Calculated results with some random noise added

At the approximate HSE06 level, substitutional F on the O sublattice next to a vacancy on the Hf site in monoclinic HfO2 (remark: the host may rearrange around F_O–v_Hf(0); the host may rearrange around v_Hf(-1)) shows a complex binding energy, F_O(+1) + v_Hf(-1) → F_O–v_Hf(0) of 1.08 eV.